Surrogate-model predictions

cubic LaRh$_2$(111) on cubic LuIr$_2$(111) | surrogate r²SCAN+rVV10 | ideal work of separation (W$_{sep}$) 3.95 J m⁻²
cubic Mo(100) on orthorhombic CoB(110) | surrogate r²SCAN+rVV10 | ideal work of separation (W$_{sep}$) 5.39 J m⁻²
orthorhombic TiGe$_2$(010) on trigonal PtSe$_2$(0001) | surrogate r²SCAN+rVV10 | ideal work of separation (W$_{sep}$) 0.6 J m⁻²
tetragonal MnPd(101) on tetragonal CaWO$_4$(101) | surrogate r²SCAN+rVV10 (remark: this method failed a lab check: work of separation) | ideal work of separation (W$_{sep}$) 0.88 J m⁻²
orthorhombic YSi(111) on cubic Li$_2$S(110) | surrogate r²SCAN+rVV10 (remark: this method failed a lab check: work of separation) | ideal work of separation (W$_{sep}$) 0.66 J m⁻²
cubic Au(110) on orthorhombic HfSi$_2$(010) | surrogate r²SCAN+rVV10 | ideal work of separation (W$_{sep}$) 3.06 J m⁻²
R-3m RbLaS2(10-14) with an I4/mcm Ta2Ni(211) overlayer | surrogate r²SCAN+rVV10 (remark: this method failed a lab check: work of separation) | ideal work of separation (W$_{sep}$) 1.58 J m⁻²
rhombohedral As(0001) on trigonal GaAsO$_4$(0001) | surrogate r²SCAN+rVV10 (remark: this method failed a lab check: work of separation) | ideal work of separation (W$_{sep}$) 0.54 J m⁻²
cubic ScSe(100) on hexagonal MoP(0001) | surrogate r²SCAN+rVV10 | ideal work of separation (W$_{sep}$) 2.59 J m⁻²
cubic Ca$_3$SnO(100) on cubic MgTe$_2$(100) | surrogate r²SCAN+rVV10 | ideal work of separation (W$_{sep}$) 1.26 J m⁻²
orthorhombic HfGeTe$_4$(010) on cubic ZnS(100) | surrogate r²SCAN+rVV10 | ideal work of separation (W$_{sep}$) 0.26 J m⁻²
hexagonal YCo$_5$(0001) on hexagonal Na$_3$As(10$\bar{1}$0) | surrogate r²SCAN+rVV10 (remark: this method failed a lab check: work of separation) | ideal work of separation (W$_{sep}$) 1.86 J m⁻²
orthorhombic YGe(010) on orthorhombic ZrSi$_2$(010) | surrogate r²SCAN+rVV10 | ideal work of separation (W$_{sep}$) 2.63 J m⁻²
cubic HfRu(100) on tetragonal AlGaAs$_2$(112) [zincblende (110)] | surrogate r²SCAN+rVV10 (remark: this method failed a lab check: work of separation) | ideal work of separation (W$_{sep}$) 3.31 J m⁻²
cubic LuRh$_2$(110) on orthorhombic Pd$_2$B(101) | surrogate r²SCAN+rVV10 | ideal work of separation (W$_{sep}$) 3.68 J m⁻²
R-3m Ti5Al2C3(0001) on Fm-3m MgSe(100) | surrogate r²SCAN+rVV10 (remark: this method failed a lab check: work of separation) | ideal work of separation (W$_{sep}$) 2.08 J m⁻²
cubic Co(111) on cubic CaF$_2$(110) | surrogate r²SCAN+rVV10 (remark: this method failed a lab check: work of separation) | ideal work of separation (W$_{sep}$) 0.59 J m⁻²
Cmcm CaPtO3(011) on P63/mmc GaS(0001) | surrogate r²SCAN+rVV10 | ideal work of separation (W$_{sep}$) 0.45 J m⁻²
Pm-3m CoAl(111) on Pnma YF3(101) | surrogate r²SCAN+rVV10 (remark: this method failed a lab check: work of separation) | ideal work of separation (W$_{sep}$) 0.84 J m⁻²
Fd-3m LaNi2(100) on I4/mmm NbGa3(112) | surrogate r²SCAN+rVV10 | ideal work of separation (W$_{sep}$) 2.96 J m⁻²
hexagonal Tl(0001) on rhombohedral UO$_2$F$_2$(0001) | surrogate r²SCAN+rVV10 (remark: this method failed a lab check: work of separation) | ideal work of separation (W$_{sep}$) 0.45 J m⁻²
orthorhombic CuSe$_2$(010) on rhombohedral Ba$_3$W$_2$O$_9$(01$\bar{1}$2) | surrogate r²SCAN+rVV10 (remark: this method failed a lab check: work of separation) | ideal work of separation (W$_{sep}$) 0.3 J m⁻²
Pnma CoB(001) on P-6m2 ZrTe(10-11) | surrogate r²SCAN+rVV10 | ideal work of separation (W$_{sep}$) 3.53 J m⁻²
Fm-3m Ni(111) on R-3m CuAlO2(01-12) | surrogate r²SCAN+rVV10 (remark: this method failed a lab check: work of separation) | ideal work of separation (W$_{sep}$) 1.51 J m⁻²